Estimates from a network trained on simulations for materials that may not exist.

Formula  Theory  Remark  Result
film of BaSi on amorphous ZrO2, with 2 O/nm² at the interface  ML-DFT (r2SCAN)  a learned potential made the glass  unrelaxed work of separation 2.66 J/m²
amorphous Hf86Lu14 oxynitride with 50% N  ML-r²SCAN+rVV10  a learned potential made the glass  formation energy -2.71 eV/atom